Estimates, from a fitted model

# ML-estimated Poisson coefficient
NiNbB2 | 0.22
CoFeCdTlSe4 | 0.33
NbTa5 | 0.35
Mo3.6Ir0.4 | 0.31
F2 | 0.27
Ba5Si2 | 0.28
Ta11Mo | 0.34
In4Al | 0.40